Estimated by a model fitted to DFT

Lu on Hf's site next to interstitial Fe in monoclinic HfO2 (space group P21/c) was studied in ML-estimated HSE06, where its binding energy (positive if they attract) (Lu_Hf(-1) + Fe_i(-1) → Lu_Hf–Fe_i(-2)) equals 0.03 eV.

Within estimated HSE06, the Sc-Ge pair (Sc_Si–Ge_C) in 4H-SiC is found to have a binding energy (positive if they attract) (Ge_C(0) + Sc_Si(0) → Ge_C–Sc_Si(0)) of 0.53 eV.